Machine-learning estimates for possibly hypothetical materials (not simulated directly):

Q: What does ML-r2SCAN shifted to the HSE06 gap give for SrTa2O3(PO4)2 (R-3m)?
A: The direct absorption onset at α = 10 μm⁻¹ is 5.20 eV.

Q: What does ML-r2SCAN+rVV10 shifted to the HSE06 gap give for C17H22In2Na2 (P1)?
A: The direct absorption onset at α = 10 μm⁻¹ is 4.49 eV.